Crystal; Theory; Remark; DC dielectric constant
La17Ti17Zr2.2O63.8 glass; ML-r²SCAN; a learned potential made the glass; 24.5
amorphous Al35As34Sb19Sn12 oxide; ML-r²SCAN; a learned potential made the glass; 9.9
amorphous 74SnO₂-21.9SiO₂-4.2Al₂O₃ (mol%); ML-r²SCAN; a learned potential made the glass; 11.8
zinc-arsenic-antimony-sulfur glass (8 at.% Zn, 32 at.% As, 17 at.% Sb and 43 at.% S); ML-r²SCAN; a learned potential made the glass; 15.7
amorphous Si86Ba7B7 oxide; ML-r²SCAN; a learned potential made the glass; 4.66
amorphous Hf42Y36Te22 oxynitride with 5% N; ML-r²SCAN; a learned potential made the glass; 18.7
Ge12Zr7.7Si7Hf6.7O66.7 glass; ML-r²SCAN; a learned potential made the glass; 10.4
Ta18.6W8.7O72.7 glass; ML-r²SCAN; a learned potential made the glass; 16.5
germanium-tellurium-selenium glass (8 at.% Ge, 59 at.% Te and 33 at.% Se); ML-r²SCAN; a learned potential made the glass; 25.1
Pb29.4Zr10.2P3O57.4 glass; ML-r²SCAN; a learned potential made the glass; 20.1
Al18.3Hf14.7Nb2.9O64.1 glass; ML-r²SCAN; a learned potential made the glass; 14.2
Zn20.3Te9.9Ba9.1Sn3.9O56.9 glass; ML-r²SCAN; a learned potential made the glass; 13.8